# Surrogate-model predictions

Rh(110)/single-layer phosphorene by ML-r2SCAN+rVV10 => work per unit area to rigidly separate the interface 5.04 J m-2
Mg0.1875Zn0.8125Se/Al0.625In0.375As on Ge(110) by ML-HSE06 with spin–orbit coupling (remark: this method failed a lab check) => conduction-band edge of In0.375Al0.625As above that of Zn0.8125Mg0.1875Se 0.05 eV
Ca1 Mg1 O6 Ta1 Y1 [Pc], V_Ta, in the growth that favours it most by ML-r2SCAN with HSE06 band edges (remark: further charges may be stable) => defect formation enthalpy with the Fermi energy at midgap 3.87 eV
Hg2 Li6 O1 (100) surface [Fm-3m] by ML-r2SCAN => WF 2.87 eV
Cu3Au(111) on NiGe(111) (MnP structure) by ML-r2SCAN+rVV10 (remark: this method failed a lab check) => work of separation 2.51 J m-2
Bi3InSn2Se8 [C2/m], Fe on Sn's site, in the growth that favours it most by ML-r2SCAN+rVV10 with HSE06 band edges (remark: further charges may be stable) => defect formation enthalpy with the Fermi energy at midgap 0.72 eV
Mo(110) on WB(112) (α-MoB structure) by ML-r2SCAN+rVV10 (remark: this method failed a lab check) => work of separation 5.06 J m-2
amorphous Hf62Te38 oxide by ML-r2SCAN with HSE06's shift (remark: a learned potential made the glass; this method failed a lab check) => predicted Tauc gap 4.00 eV
Hf1 Na2 Se4 Si2 [C2/c], at 300 K by ML-r2SCAN => lattice thermal conductivity κ_pure of isotopically pure material 1.85 W/m-K
film of Ni(111) on LaInO3(001) by ML-r2SCAN+rVV10 with HSE06 band edges => n-type barrier height 1.58 eV
AsIr3Ga2 [P6/mmm], (10-12) surface by ML-r2SCAN => WF 4.83 eV
C22F22CoN4O6 [P21/m] by ML-r2SCAN+rVV10 => hole mass 21.3 m_e
Be1 Cd3 Te4 [P-43m], Li_Cd by ML-r2SCAN+rVV10 with HSE06 band edges (remark: further charges may be stable) => acceptor level (0/-) above Ev 0.10 eV
film of Ru(0001) on CaMoO4(112) by ML-r2SCAN+rVV10 (remark: this method failed a lab check) => work of separation 1.07 J m-2
SnBr2 [C2] by ML-r2SCAN and r2SCAN+rVV10 => static εr 23.5
B2 Ce2 Ir5 [R-3m] by ML-r2SCAN => rigidity modulus 104 GPa
PrZnPO [R-3m], neutral Pr vacancy, Pr-rich by ML-r2SCAN => E_f 7.89 eV
NiAl(110) on Li-ended LiAlO2(101) (γ-LiAlO2 structure) by ML-r2SCAN+rVV10 with HSE06 band edges => n-type barrier height 2.56 eV
BP(001) contacted by HfW2 by ML-r2SCAN with HSE06 band edges (remark: this method failed a lab check) => n-type barrier height 0.92 eV
La9 Mg4 N4 Ti3 [C2/m] by ML-r2SCAN => plasma frequency ωp 1.74 eV
Al3 Ba1 O8 [Cm] by ML-PBEsol+U => ion-clamped dielectric constant 3.40
CaMg2Bi2 [P-3m1], Cr on Bi's site by ML-r2SCAN+rVV10 with HSE06 band edges (remark: further charges may be stable) => acceptor level (0/-) above Ev 0.34 eV
amorphous Al30.1Hf5.1La3.8Si3.4O37.5N20.2 by ML-r2SCAN+rVV10 (remark: a learned potential made the glass) => formation energy relative to the pure elements -2.60 eV per atom
amorphous Te35.8O49.4N14.8 by an ML model of a learned potential => ρ_mass 4.73 g cm⁻³
BiRhSe [P213], Se vacancy by ML-DD-RSH-CAM (remark: further charges may be stable) => donor level (+/0) above Ev 0.22 eV
a-Ti0.6Zr0.4O2–Ge interface by ML-r2SCAN with hybrid band edges (remark: a learned potential made the glass; this method failed a lab check) => conduction-band edge of Ti0.6Zr0.4O2 above that of Ge 1.37 eV
Cd3 Mg1 Se4 [P-43m] by ML-HSE06 => ion-clamped dielectric constant 5.50
PdTe2/single-layer SnSe2 by ML-r2SCAN+rVV10 => work per unit area to rigidly separate the interface 0.29 J m-2
Ca3 Se4 Sr1 [Pca2_1], at 300 K by ML-r2SCAN => lattice thermal conductivity κ_pure of isotopically pure material 5.5 W/m-K
Ca1 Cr2 Cu1 F14 Mg2 [C2/c], at 300 K by ML-r2SCAN+U => lattice thermal conductivity κ_pure of isotopically pure material 2.55 W/m-K
amorphous La34Hf32Zr24Ta10 oxide by ML-r2SCAN+rVV10 (remark: a learned potential made the glass) => formation energy relative to the pure elements -3.68 eV per atom
In0.75Ga0.25As0.25P0.75/In0.125Ga0.875As on Zn0.75Cd0.25Se(110) by ML-HSE06 with spin–orbit coupling (remark: this method failed a lab check) => conduction-band edge of In0.125Ga0.875As above that of In0.75Ga0.25As0.25P0.75 -0.12 eV